Estimates, from a fitted model

# ML-estimated Debye θ [K]; ML-estimated volume per atom [Å³]; ML-estimated thermal conductivity [W/(cm K)]; ML-estimated bulk modulus K [GPa]
AlPt2H: 288 11.61 0.49 200
Cu6Mo6N [#227]: 410 12.98 0.13 241
Rb2Sb8Se13: 162 29.3 0.0064 23.9
P3O5: 281 15.48 0.045 13.5
LuAlCu4: 313 14.61 0.36 115
Sr2Ta0.95Nb0.05InO6: 436 13.42 0.032 156
Ag2HgGeS4: 204 22.7 0.0051 55
Ta5AlCrSi4: 418 15.05 0.08 210
Sc2In3 [#164]: 257 22.5 0.19 72
Pd0.2Rh0.8: 441 13.94 1.1 250
Yb3RuO7: 388 12.23 0.025 157
NbCu2Cd: 264 15.10 0.35 132
Al2Zn3Ge6O18: 500 12.37 0.052 134
Ni3Co4Sn13: 267 18.90 0.30 101
Nb5Si2B: 521 15.07 0.27 214
Cr0.4Fe0.6: 475 11.74 0.078 176
VSiCu2: 386 12.48 0.16 158
Nb0.47Mo0.53B2: 793 8.70 0.62 287
La3Ga0.1Al0.9: 164 31.4 0.075 39.1
C18H3.47O0.53Co12Al: 561 8.82 0.10 170
AlI: 172 32.6 0.018 17.5
CuIr2S0.05Te3.95: 161 23.1 0.038 83
CeAu4Ge2: 170 19.41 0.10 103
CuRuVSi: 357 12.67 0.072 201